crystal & space group & functional & result \\
\hline
Ta$_{3}$Ga$_{4}$Sb$_{2}$N$_{3}$O$_{12}$ & P$\bar{1}$ & ML-r²SCAN & electronic part of the relative permittivity at the r²SCAN level 4.80 \\
copper scandium telluride CuScTe$_{2}$ & R3m & ML-r2SCAN and r2SCAN+rVV10 & electronic dielectric constant 12.7 \\
BeIn$_{3}$Ag$_{6}$B$_{5}$S$_{12}$O$_{4}$ & I$\bar{4}$ & ML-HSE & electronic dielectric constant 5.42 \\
yttrium fluorosulfide & P$\bar{6}$m2 & ML-r²SCAN & electronic part of the relative permittivity at the r²SCAN level 5.05 \\
scandium hafnium oxide Sc$_{2}$Hf$_{2}$O$_{7}$ & C2/m & ML-HSE & electronic dielectric constant 3.42 \\
bismuth yttrium oxide BiYO$_{3}$ & Pnma & ML-r²SCAN & electronic dielectric constant 5.09 \\
Ra2Sb6O11 & P1 & ML-HSE & electronic dielectric constant 3.99 \\
Ag$_{2}$Ga$_{2}$Te$_{3}$S & C222 & ML-HSE & electronic dielectric constant 8.0 \\
Ca$_{2}$GaN$_{2}$H & P4/nmm & ML-r²SCAN & electronic part of the relative permittivity at the r²SCAN level 5.49 \\
europium scandium iridium oxide EuScIrO$_{6}$ & P1 & ML-PBEsol+U & electronic dielectric constant 9.2 \\
copper beryllium cobalt oxide CuBe$_{4}$CoO$_{6}$ & R$\bar{3}$m & ML-r2SCAN+U & electronic dielectric constant 4.52 \\
sodium indium bromide NaInBr$_{4}$ & P2$_{1}$/c & ML-r²SCAN & electronic part of the relative permittivity at the r²SCAN level 3.06 \\
RbGdS2 & R-3m & ML-r2SCAN and r2SCAN+rVV10 & electronic dielectric constant 4.56 \\
rubidium scandium chromium oxide RbScCr$_{2}$O$_{8}$ & C2/m & ML-HSE & electronic dielectric constant 3.06 \\
TcTe$_{7}$S$_{4}$O$_{27}$F & P1 & ML-r²SCAN & electronic part of the relative permittivity at the r²SCAN level 3.77 \\
PrSmAl2O6 & R32 & ML-HSE & electronic dielectric constant 4.01 \\
Tl$_{5}$Zn$_{3}$Sn$_{2}$B$_{5}$O$_{15}$ & P2$_{1}$/c & ML-HSE & electronic dielectric constant 3.90 \\
calcium scandium gallium oxide CaScGaO$_{4}$ & R$\bar{3}$c & ML-HSE & electronic dielectric constant 3.42 \\
Ge$_{2}$O$_{3}$(TeO$_{4}$) & Pmn2$_{1}$ & ML-r2SCAN and r2SCAN+rVV10 & electronic dielectric constant 3.13 \\
orthorhombic manganese germanium nitride & - & ML-HSE & electronic dielectric constant 5.49 \\
strontium magnesium hydride Sr$_{2}$MgH$_{6}$ & P$\bar{3}$m1 & ML-r²SCAN & electronic part of the relative permittivity at the r²SCAN level 4.16 \\
PdSc2O4 & P4/ncc & ML-HSE & electronic dielectric constant 4.88 \\
GaBTe$_{3}$ & R$\bar{3}$c & ML-r²SCAN & electronic part of the relative permittivity at the r²SCAN level 13.4 \\
niobium oxynitride & C2/m & ML-r2SCANh & electronic dielectric constant 6.93 \\